| Compound | Space group | Theory | Electron effective mass m* [mₑ] |
|---|---|---|---|
| hexagonal Sm3NiAlS7 | No. 173 | ML-r2SCAN meta-GGA | 6.3 |
| Cs2Ag2NpTe4 | C2/m | ML-r2SCAN+rVV10 | 4.2 |
| tetragonal Hf3Co2Sn6O20 | No. 136 | ML-r2SCAN+rVV10, without spin-orbit coupling, over all directions | 0.36 |
| rhombohedral CdClF | No. 166 | ML-r2SCAN+rVV10, without spin-orbit coupling, over all directions | 0.40 |
| monoclinic Sr4Te7As2S8 | No. 4 | ML-r2SCAN+rVV10 | 0.54 |
| Cd5TeS4 | I-4 | ML-r2SCAN meta-GGA | 0.145 |
| Cs4Tl4Ge4Se9O3 | Cc | ML-r2SCAN+rVV10 | 1.16 |
| triclinic MnSnO(PO4) | No. 2 | ML-r2SCAN+U | 1.23 |
| monoclinic La2NiInO6 | No. 14 | ML-r2SCAN+U | 1.80 |
| orthorhombic LuRhO3 | No. 74 | ML-r2SCAN meta-GGA | 1.57 |
| orthorhombic CaLuCuSeS2 | No. 63 | ML-r2SCAN meta-GGA | 0.72 |
| triclinic BeHgSi2As4 | No. 2 | ML-r2SCAN meta-GGA | 0.33 |